According to ML-r2SCAN, tetragonal Mn₅NbV₄ [P4/mmm, No. 123] has a Debye temperature of 457 K.
According to ML-r2SCAN, Ca3Co2Ga4 [C2/m] has a Debye temperature of 321 K.
At the ML-r2SCAN level, tetragonal Ge₂In₃PtTm₃ [P4/m, No. 83] shows a Debye temperature of 234 K.
At the ML-r2SCAN level, orthorhombic GaLaPd₄ [Cmmm, No. 65] shows a Debye temperature of 272 K.
According to ML-r2SCAN, Pd7O3 [C2/m] has a Debye temperature of 266 K.
According to ML-r2SCAN, monoclinic HfO₅Y₂ [C2/c, No. 15] has a Debye temperature of 434 K.
According to ML-r²SCAN+rVV10, orthorhombic Cd₇P₉Pt₁₀Sr₃ [P2₁2₁2₁, No. 19] has a Debye temperature of 259 K.
At the ML-r2SCAN level, monoclinic Ga₄Sc₃V₂ [C2/m, No. 12] shows a Debye temperature of 409 K.